These notes report only estimates from a machine-learned model of what the named methods would give, not calculations or measurements. Some random noise has been added.

If estimated DFT-r2SCAN is used for an extra Pt atom between lattice sites at the boundary between Ge(110) and a film of Ni₃Sn₄ (remark: an idealized interface), the resulting solute segregation energy (energy with the dopant at its preferred interface site less that with it in the semiconductor) is -2.06 eV.
Estimated total complex binding energy (summed formation energies of the neutral constituents minus that of the neutral cluster) for a cluster of one Sn and three C substituted next to a vacancy in diamond cubic elemental silicon (estimated DFT-HSE06): about 2.03 eV.
For a Li–Ni defect pair (Li<sub>i</sub>–Ni<sub>Ge</sub>) in zinc blende Si<sub>0.5</sub>Ge<sub>0.5</sub> (an ordered alloy), we find the estimated DFT-HSE06 binding energy for neutral defects (isolated defects minus complex) to be 1.53 eV.
We report the estimated r2SCAN+rVV10 work of separation for the Cd(0001)/B-terminated Mo₂B(001) interface after the addition of 3.3e14 Al atoms per square centimetre (remark: this method has passed no lab check, and failed one on pairs that react) as about 1.9 J m⁻².
Applied to interstitial Fe next to interstitial Hf in wurtzite BeO (P63mc), estimated DFT-HSE06 gives the E$_{bind}$ for neutral pair from neutral constituents (positive means attraction) as 0.3 eV.
At the estimated DFT-r2SCAN level, the relaxed adhesion energy (work per area to split the interface, minimized over which surface keeps the impurity) for the Cd(0001)/tetragonal zirconia-structured HfO₂(001) junction incorporating O at an areal density of 5.6 nm^-2 (remark: not checked against measurements) is 1.45 J m⁻².
Checked the estimated DFT-r2SCAN separation energy per unit area (after relaxation, impurity kept on the side that minimizes the energy) for Pd₂Si(101̄1) covered first with S at a coverage of 0.58 ML and then with W(110) (remark: not checked against measurements) and got about 0.3 J m⁻².
When a complex of a substitutional Cl impurity at the C site and a Fe interstitial (Cl(C)–Fe(i)) in 3C-SiC (#216) is treated with estimated DFT-HSE06, the binding energy for neutral defects (positive if bound) is about 1.9 eV.
At the estimated DFT-r2SCAN level, the segregation energy (dopant energy at the best interface site minus that inside the semiconductor) for the P-on-Si substitution at the interface of GdSi on Si(110) (remark: an idealized interface) is about -1.21 eV.
Using estimated r2SCAN+rVV10, we find that the impurity-modified work of separation for the RuAl(110)/NiGe(011) interface with 4.9 B atoms per square nanometre (remark: this method has passed no lab check, and failed one on pairs that react) is about 3.0 J m⁻².
For an overlayer of Sb(0001) on NaCl(001) with an amount of Cl equivalent to 2.00 ML at the buried interface (remark: this method failed a lab check: a work of adhesion's change between two substrates), estimated r2SCAN+rVV10 gives the work of separation after relaxation as about 0.28 J m⁻².
At the estimated r2SCAN+rVV10 level, the interfacial work of separation (both surfaces relaxed, impurity retained by the one that binds it more strongly) for Sb(0001) in contact with La₂O₃(0001) across an interface containing 1.3e15 S atoms per square centimetre (remark: this method failed a lab check: a work of adhesion's change between two substrates) is 0.3 J m⁻².
For the Ru_W substitutional defect paired with the Hf adatom at nearest-neighbour distance in 1L WSe₂, estimated DFT-HSE06 gives the pair dissociation energy (energy needed to split the neutral pair into isolated neutral defects) as about 2.5 eV.
For a substitutional P atom at the interface between ScSb and Si(001) (remark: an idealized interface), the estimated DFT-r2SCAN dopant segregation energy is -0.7 eV.
Q: What is the estimated DFT-r2SCAN interface segregation energy (lowest-energy interface site minus semiconductor bulk site) for Sn on a host lattice site at the interface of Hf₃Si₂ on Si(111) (remark: an idealized interface)? A: about -0.77 eV.
The E_bind (positive = bound) for neutral defects for a substitutional chromium impurity complexed with a substitutional iron impurity (CrSi–FeSi) in Si-I, according to estimated DFT-HSE06, is 1.4 eV.
